At the ML-r2SCAN level, amorphous Bi₀.₅₉Nb₀.₁₈Ti₀.₁₇Al₀.₀₆O₁.₇₆₅ (remark: a learned potential made the glass) shows a low-frequency dielectric constant of 27.6.
According to ML-r2SCAN, amorphous Si31Ge24Se30S15 (remark: a learned potential made the glass) has a low-frequency dielectric constant of 10.9.
According to ML-r2SCAN, amorphous Ni79Y17Ta4 oxide (remark: a learned potential made the glass) has a low-frequency dielectric constant of 14.6.
At the ML-r2SCAN level, amorphous W₀.₇₉Pb₀.₂₁O₂.₅₈ (remark: a learned potential made the glass) shows a low-frequency dielectric constant of 13.2.